Estimated by a model fitted to DFT

Mo (100) [Im-3m]/Mn₅Ge₃ (10-10) [P6₃/mcm] junction
functional: ML-predicted r2SCAN+rVV10
interface separation energy: 3.6 J/m²

TlCl (110) [Pm-3m]/AgLaOS (001) [P4/nmm] junction
functional: ML-predicted r2SCAN+rVV10
interface separation energy: 0.8 J/m²

RuAl (110)/RhSi (110)
functional: ML-predicted r2SCAN+rVV10
remark: this method has passed no lab check, and failed one on pairs that react
work of interfacial separation per unit area: 3.6 J/m²

TiW (100) [Fd-3m] [bcc (100)]/GdInO₃ (10-10) [P6₃cm] junction
functional: ML-predicted r2SCAN+rVV10
remark: this method failed a lab check: work of separation
interface separation energy: 2.9 J/m²

Sb (0001) [R-3m]/Tm₂O₂S (0001) [P-3m1] junction
functional: ML-predicted r2SCAN+rVV10
remark: this method failed a lab check: work of separation
interface separation energy: 0.4 J/m²

Fm-3m ZrN(100) on I41md TaP(001)
functional: ML-predicted r2SCAN+rVV10
interface separation energy: 5.4 J/m²

Fe (110)/YAlO₃ (010)
functional: ML-predicted r2SCAN+rVV10
remark: this method failed a lab check: a work of adhesion's change between two substrates
work of interfacial separation per unit area: 2.3 J/m²

Pt₂Si (100) [I4/mmm]/PrPt₂ (100) [Fd-3m] junction
functional: ML-predicted r2SCAN+rVV10
interface separation energy: 3.1 J/m²

Nb₂GaC (0001) [P6₃/mmc]/BaH₂ (100) [Pnma] junction
functional: ML-predicted r2SCAN+rVV10
remark: this method failed a lab check: work of separation
interface separation energy: 1.9 J/m²

Fm-3m Al(100) on P63/mmc Mo2GaC(10-10)
functional: ML-predicted r2SCAN+rVV10
interface separation energy: 2.1 J/m²

Cmcm CrB(010) on Pm-3m ThTe(111)
functional: ML-predicted r2SCAN+rVV10
interface separation energy: 2.7 J/m²

ZnTe (110) [F-43m]/CaCN₂ (01-12) [R-3m] junction
functional: ML-predicted r2SCAN+rVV10
interface separation energy: 0.3 J/m²